Surrogate-model predictions

Q: What does ML-HSE06 give for Mg in place of one Ca atom next to a Si atom occupying a F site in fluorite CaF2 (remark: shallow levels aren't counted)?
A: The CBM-referenced depth of ε(-1/-2) is 2.84 eV.